Approximate values from a learned model (not simulated directly).

[ML-r2SCAN+rVV10] GaSe(0001) (P-6m2) with a Ta3N5(110) (Cmcm) overlayer (remark: this method failed a lab check): interface separation energy = 0.40 J m-2
[ML-r2SCAN] RbTlRe2O8 in Amm2, (160) surface: ionisation energy = 7.14 eV
[ML-r2SCAN] ReO3-type ScF3, neutral F vacancy, at the F-rich extreme: formation energy E_f = 6.78 eV
[ML-r2SCAN with HSE06 band edges] α-CdP2, C substitutional on P, in the growth limit that most favours this defect (remark: further charges may be stable): defect formation energy with EF halfway between the VBM and CBM = 2.13 eV